These calculated values have been blurred a little, so none is exact

According to approximate HSE06, B on the Si site paired with substitutional Mg on the Si sublattice in 4H-SiC (remark: B_Si–Mg_Si can rearrange into a lower defect) has a transition level above valence band (+1/0) of 0.75 eV.
At the approximate HSE06 level, Ti occupying one Hf site in the first coordination shell of the N interstitial in baddeleyite-type HfO2 (remark: Ti_Hf–N_i(-3) can rearrange into a lower defect; a lower state of Ti_Hf–N_i(-4) may be missing; Ti_Hf–N_i can rearrange into a lower defect) shows a position of the -3/-4 level above the VBM of 4.55 eV.
At the approximate HSE06 level, a complex of the Mg-on-Al substitution and one C atom in place of a host O atom at nearest-neighbour separation in α-Al2O3 (remark: the host may rearrange around C_O–Mg_Al(+3)) shows a ε(+3/+2) above the valence band maximum of 1.71 eV.
At the approximate HSE06 level, a single O vacancy adjacent to F substituting for O in rhombohedral LaAlO3 (R-3c) shows a +3/+2 level, VBM-referenced of 3.66 eV.
According to approximate HSE06, a complex of substitutional fluorine on the oxygen sublattice and magnesium at a gallium site in beta-Ga2O3 has a thermodynamic +1/0 level above the valence band of 0.43 eV.
At the approximate HSE06 level, Mg substituting for Zr next to one Si atom in place of a host Zr atom in monoclinic ZrO2 (remark: the host may rearrange around Mg_Zr–Si_Zr(0)) shows a transition level above valence band (0/-2) of 0.94 eV.
At the approximate HSE06 level, one Hf atom in place of a host In atom immediately neighbouring one O atom in an interstitial position in crystalline InGaZnO4, with Ga and Zn ordered in rows shows a +2/+1 level relative to the VBM of 0.3 eV.
At the approximate HSE06 level, B on the Mg sublattice and the Mg vacancy on neighbouring sites in MgO (Fm-3m) shows a transition level above valence band (+1/0) of 0.35 eV.
At the approximate HSE06 level, the B_Si-Pt_Si pair in silicon shows a transition level above valence band (+1/0) of -0.19 eV.
According to approximate HSE06, a complex of a Hf atom occupying a La site and a Hf_La substitution in A-La2O3 has an energy of the 0/-2 transition above the valence band top of 4.89 eV.
At the approximate HSE06 level, aluminum at a hafnium site paired with tungsten substituting for hafnium in HfZrO4 (Pc) (an ordered alloy) shows a transition level above valence band (+1/0) of 3.76 eV.
According to approximate HSE06, the Hf_Al-Li_Al pair in wurtzite AlN has a ε(+1/0) above the valence band maximum of 1.03 eV.
At the approximate HSE06 level, Mg on the C sublattice paired with the H interstitial at nearest-neighbour distance in diamond shows a E(0/-1) − E_VBM of 2.1 eV.
At the approximate HSE06 level, N at an O site in bixbyite In2O3 (Ia-3) shows a ε(+2/0) − E_V of 0.97 eV.
According to approximate HSE06, a complex of the O vacancy and the Zr_Y substitutional defect at nearest-neighbour separation in bixbyite Y2O3 has a transition level above valence band (+2/+1) of 3.78 eV.
At the approximate HSE06 level, nitrogen on the oxygen site in rutile SnO2 shows a location of ε(0/-1) above the valence band edge of 2.71 eV.
According to approximate HSE06, the C_Ga-Mn_Ga complex in wurtzite GaN (P63mc) has a transition level above valence band (+2/+1) of 1.13 eV.
At the approximate HSE06 level, a phosphorus atom occupying an indium site next to substitutional silicon on the indium sublattice in zinc-blende InP shows a transition level above valence band (+3/+2) of 0.12 eV.
At the approximate HSE06 level, N on O's site next to a vacancy of Zn in wurtzite ZnO (remark: N_O–v_Zn(+3) can rearrange into a lower defect; N_O–v_Zn can rearrange into a lower defect) shows a +3/+1 charge-state transition energy above the VBM of 1.29 eV.
At the approximate HSE06 level, boron at a beryllium site in α-BeO (remark: B_Be(-4) can rearrange into a lower defect; B_Be(-4) may not be converged) shows a ε(-3/-4) − E_V of 9.01 eV.
At the approximate HSE06 level, the Be_B-Be_B pair in cubic BN shows a -1/-2 charge-state transition energy above the VBM of 1.47 eV.
At the approximate HSE06 level, the H_i defect and H at an interstitial site side by side in cubic Sc2O3 (Ia-3) shows a ε(+2/0) referenced to the valence band edge of 3.66 eV.
According to approximate HSE06, a vacancy of O next to a vacancy of Ti in rutile TiO2 (P42/mnm) (remark: sensitive to the host's soft mode; the host may rearrange around v_O–v_Ti(+1)) has an energy of the +1/-2 transition above the valence band top of 1.23 eV.
At the approximate HSE06 level, Ta on W's site next to a vacancy of W in bulk 2H-WS2 (remark: Ta_W–v_W(-3) may not be converged) shows a -2/-3 ionization level above the VBM of 1.82 eV.